Approximate values: calculated results with some random noise added.

The entry for substitutional Cd on the Al or Ga site at the AlAs/GaAs(001) heterointerface (1.56×10¹⁴ cm⁻²) records the approximate HSE06 hybrid DFT segregation energy (from the interior of AlAs) as about -0.1 eV.
The value we adopt for the approximate r2SCAN meta-GGA segregation energy (from the interior of Ge) of Li in an interfacial interstitial site of the GaAs/Ge(001) heterostructure (0.78×10¹⁴ cm⁻²) is -0.09 eV.
Result for Al0.25Ga0.75As on GaAs(001) with Cl incorporated interstitially at the interface (1.56×10¹⁴ cm⁻²), approximate r2SCAN meta-GGA level, segregation energy (from the interior of Al0.25Ga0.75As): about -0.03 eV.
Approximate r2SCAN meta-GGA segregation energy (from the interior of InP) for In0.5Al0.5As on InP(001) with F incorporated interstitially at the interface (0.72×10¹⁴ cm⁻²): -0.5 eV.
Property: segregation energy (from the interior of Si); system: lead substituted for germanium or silicon at the interface of Si0.75Ge0.25 grown on Si(110) (1.19×10¹⁴ cm⁻²) (remark: the alloy is an ordered stand-in); approximate HSE06 hybrid DFT value: about 0.06 eV.
The approximate HSE06 hybrid DFT data give the segregation energy (from the interior of Ge) for Ge on (001) Si with B substitution for either Ge or Si at the interface (1.69×10¹⁴ cm⁻²) as 0.12 eV.
Next is substitutional Al on the Ge site at the GaAs/Ge(001) interface (1.55×10¹⁴ cm⁻²), where approximate r2SCAN meta-GGA puts the segregation energy (from the interior of Ge) at about -0.68 eV.
With approximate r2SCAN meta-GGA, the segregation energy (from the interior of Si) for thallium substituted for germanium or silicon at the interface of Si0.5Ge0.5 grown on Si(001) (1.69×10¹⁴ cm⁻²) (remark: the alloy is an ordered stand-in) is about -0.2 eV.
[approximate HSE06 hybrid DFT] The segregation energy (from the interior of Al0.5Ga0.5As) for phosphorus substituted for arsenic at the interface of Al0.5Ga0.5As grown on GaAs(001) (1.56×10¹⁴ cm⁻²) is -0.02 eV.
The approximate HSE06 hybrid DFT functional places the segregation energy (from the interior of In0.25Ga0.75As) for substitutional Be on the Ga or In site at the In0.25Ga0.75As/GaAs(001) heterointerface (1.56×10¹⁴ cm⁻²) at about 0.03 eV.
The approximate HSE06 hybrid DFT value of the segregation energy (from the interior of Si0.5Ge0.5) for arsenic substituted for germanium or silicon at the interface of Si0.5Ge0.5 grown on Si(001) (1.69×10¹⁴ cm⁻²) (remark: the alloy is an ordered stand-in) is -0.11 eV.
Next is F in an interfacial interstitial site of the Si0.5Ge0.5/Ge(001) heterostructure (0.78×10¹⁴ cm⁻²) (remark: the alloy is an ordered stand-in), where approximate r2SCAN meta-GGA puts the segregation energy (from the interior of Si0.5Ge0.5) at about -0.2 eV.
For interstitial sodium at the interface of germanium grown on (001)-oriented silicon (0.84×10¹⁴ cm⁻²), the segregation energy (from the interior of Ge) expected from approximate r2SCAN meta-GGA is about -0.1 eV.
Density functional theory with approximate HSE06 hybrid DFT puts the segregation energy (from the interior of Si0.75Ge0.25) for substitutional Sn on Ge or Si sites at the Si/Si0.75Ge0.25(001) heterointerface (1.66×10¹⁴ cm⁻²) (remark: the alloy is an ordered stand-in) at -0.1 eV.
Entry for Ge on (111) Si with Al substitution for either Ge or Si at the interface (1.95×10¹⁴ cm⁻²): approximate r2SCAN meta-GGA segregation energy (from the interior of Si) = -0.67 eV.
